LiH2C5O4 (P-1) was studied in ML-r2SCAN, where its electronic dielectric constant equals 2.71. SnHf4O10 (P-1) was studied in ML-r2SCAN, where its clamped-ion permittivity ε∞ computed with the r2SCAN functional equals 4.44. Within ML-r2SCAN, SnRb2Br6 (Fm-3m) is found to have an electronic dielectric constant of 3.33. C4H10O (P1) was studied in ML-r2SCAN, where its clamped-ion permittivity ε∞ computed with the r2SCAN functional equals 2.23. Fe2MgO4 (Pnma) was studied in ML-r2SCAN, where its clamped-ion permittivity ε∞ computed with the r2SCAN functional equals 6.01. W2Y11Nd2N19 (Pna21) was studied in ML-HSE06, where its electronic dielectric constant equals 6.78. Within ML-r2SCAN and r2SCAN+rVV10, Al2MgGd2As2O10 (P21/c) is found to have an electronic dielectric constant of 3.59. Zn5Se4S (Pbam) was studied in ML-r2SCAN, where its electronic dielectric constant equals 6.21. Cu2Rb3O4 (Cmcm) was studied in ML-r2SCAN and HSE06, where its electronic dielectric constant equals 3.33. In5Ga2SbAs3P3 (P-1) was studied in ML-r2SCAN and r2SCAN+rVV10, where its electronic dielectric constant equals 12.1. Mg10Ca7Na2Ba7F50 (Pnma) was studied in ML-r2SCAN, where its clamped-ion permittivity ε∞ computed with the r2SCAN functional equals 2.20. Within ML-HSE06, ordered Hg0.25Cd0.75S (I-42m) is found to have an electronic dielectric constant of 5.69. Within ML-HSE06, ordered HgSe0.5S0.5 (P4mm) is found to have an electronic dielectric constant of 8.4. Mn2SiS4 (Pnma) was studied in ML-HSE06, where its electronic dielectric constant equals 5.69. AlBaF5 (P212121) was studied in ML-r2SCAN, where its clamped-ion permittivity ε∞ computed with the r2SCAN functional equals 2.22. Within ML-HSE06, on the structure from r2SCANh, Gd2O2(SeO4) (I-42m) is found to have a high-frequency dielectric constant (HSE06) of 3.46.